Estimates for ideal, clean interfaces

Within ML-r2SCAN+rVV10, β-W(110)/FeAs2(010) (remark: this method failed a lab check: work of separation) is found to have a W_sep of 3.7 J m⁻². NbRu(111)/Dy2O2Te(102) was studied in ML-r2SCAN+rVV10 (remark: this method failed a lab check: work of separation), where its W_sep equals 2.2 J m⁻². ScF3(100)/MoSe2(0001) was studied in ML-r2SCAN+rVV10, where its W_sep equals 0.2 J m⁻². Within ML-r2SCAN+rVV10, In(001)/hexagonal CdS(10-10) (remark: this method failed a lab check: work of separation) is found to have a W_sep of 0.6 J m⁻². P63/mmc Mg(0001) on Pm-3m ZrRh3(110) was studied in ML-r2SCAN+rVV10, where its W_sep equals 3.4 J m⁻². Within ML-r2SCAN+rVV10, NbRu(111)/AlN(11-20) (remark: this method failed a lab check: work of separation) is found to have a W_sep of 3.2 J m⁻². Within ML-r2SCAN+rVV10, Co2MnGe(110)/Ba2SnO4(001) (remark: this method failed a lab check: work of separation) is found to have a W_sep of 1.1 J m⁻². NbSi2(10-11)/YGa2(11-20) was studied in ML-r2SCAN+rVV10, where its W_sep equals 2.5 J m⁻². TiAl(101) bonded to orthorhombic perovskite-structured CaTiO3(100) was studied in ML-r2SCAN+rVV10 (remark: this method failed a lab check: a work of adhesion's change between two substrates), where its W_sep equals 1.9 J m⁻². Within ML-r2SCAN+rVV10, SrHg(111)/W5Si3(110) is found to have a W_sep of 2 J m⁻². Cr(110)/ZnRh2O4(110) was studied in ML-r2SCAN+rVV10 (remark: this method failed a lab check: work of separation), where its W_sep equals 4.6 J m⁻². Os(0001) bonded to rock salt-structured VN(110) was studied in ML-r2SCAN+rVV10 (remark: this method has passed no lab check, and failed one on pairs that react), where its W_sep equals 3.9 J m⁻². Si(100)/UO3(100) was studied in ML-r2SCAN+rVV10, where its W_sep equals 1.6 J m⁻². cubic ZrO2(111)/Bi2GeTe4(0001) was studied in ML-r2SCAN+rVV10, where its W_sep equals 0.3 J m⁻². Within ML-r2SCAN+rVV10, YGe3(010)/PtGe(001) is found to have a W_sep of 2.4 J m⁻². Within ML-r2SCAN+rVV10, CoAl(110) bonded to orthorhombic perovskite-structured LaScO3(100) (remark: this method failed a lab check: a work of adhesion's change between two substrates) is found to have a W_sep of 1.4 J m⁻².